compound; symmetry; system; functional; remark; result
C5H10ErNO8; P21; O migration by the interstitial mechanism, charge: 1, path: the easiest; ML-HSE06 on a learned potential's paths; -; migration barrier 0.6 eV
a-(Al₂O₃)₀.₄₈₄(ZrO₂)₀.₃₆₁(Nb₂O₅)₀.₁₅₆; -; -; ML-r2SCAN with HSE06's shift; "a learned potential made the glass; this method failed a lab check"; predicted Tauc gap 4.5 eV
a-Sb₂₆Se₅₅S₁₉ (at.%); -; -; ML-r2SCAN+rVV10; a learned potential made the glass; Young's modulus 18 GPa
Y2MoP3; Cmcm; -; ML-DFT (r2SCAN); -; energy of formation -1.2 eV/atom